Rough figures, taken from calculations and perturbed at random.

In approximate r²SCAN, the interface segregation energy E$_{seg}$ with respect to bulk Ge associated with B substituting for Ge at the interface between GaAs and the Ge(110) substrate (incorporated dose: 1.46x10^14 at/cm2) is about 0.03 eV.
The interface segregation energy E$_{seg}$ with respect to bulk Ge for Li_i at the Ge/Si(001) heterointerface (incorporated dose: 1.69x10^14 at/cm2), according to approximate HSE06, is about -0.1 eV.
The approximate r²SCAN result for the interface segregation energy with respect to a bulk-like site in GaN of scandium substituted for gallium or indium at the interface between In$_{0.25}$Ga$_{0.75}$N and the GaN(0001) substrate (incorporated dose: 0.95x10^14 at/cm2) (remark: a nearly equal site gives another shift) is 0.1 eV.
When Si$_{0.5}$Ge$_{0.5}$ on (110) Si with Ga substitution for either Ge or Si at the interface (incorporated dose: 1.19x10^14 at/cm2) (remark: the alloy is an ordered stand-in) is treated with approximate HSE06, the interface segregation energy with respect to a bulk-like site in Si$_{0.5}$Ge$_{0.5}$ is about 0.02 eV.
Approximate r²SCAN | interstitial oxygen at the interface of GaP grown on (001)-oriented silicon (incorporated dose: 1.69x10^14 at/cm2) | interface segregation energy E$_{seg}$ with respect to bulk Si | about -0.21 eV
The approximate r²SCAN data give the interface segregation energy with respect to a bulk-like site in GaN for Cu as an interstitial at the interface of Al0.25Ga0.75N on GaN(0001) (0.95×10¹⁴ per cm²) as -0.10 eV.
For reference, the approximate r²SCAN interface segregation energy with respect to a bulk-like site in Si$_{0.25}$Ge$_{0.75}$ for the Ge/Si$_{0.25}$Ge$_{0.75}$(001) heterojunction with an interfacial Ge or Si atom replaced by In (incorporated dose: 1.59x10^14 at/cm2) (remark: the alloy is an ordered stand-in) is -0.12 eV.
The interface segregation energy with respect to a bulk-like site in In$_{0.5}$Ga$_{0.5}$As for O in place of As at the interface of In0.5Al0.5As on In0.5Ga0.5As(001) (1.44×10¹⁴ per cm²), according to approximate HSE06, is -0.99 eV.
Going by approximate HSE06, the interface segregation energy E$_{seg}$ with respect to bulk Si for B in place of Ge or Si at the interface of Ge on Si(001) (1.69×10¹⁴ per cm²) should be -0.36 eV.
The approximate r²SCAN value of the interface segregation energy with respect to a bulk-like site in GaN for tin substituted for aluminum or gallium at the interface between Al$_{0.25}$Ga$_{0.75}$N and the GaN(0001) substrate (incorporated dose: 0.95x10^14 at/cm2) is 0.03 eV.
Applied to Cl as an interstitial at the interface of Si on Si0.75Ge0.25(001) (0.83×10¹⁴ per cm²) (remark: the alloy is an ordered stand-in), approximate r²SCAN gives the interface segregation energy with respect to a bulk-like site in Si$_{0.75}$Ge$_{0.25}$ as 0.00 eV.
For scandium substituted for gallium or indium at the interface between In$_{0.5}$Ga$_{0.5}$As and the InP(001) substrate (incorporated dose: 1.43x10^14 at/cm2), approximate HSE06 gives the interface segregation energy with respect to a bulk-like site in InP as about -0.03 eV.
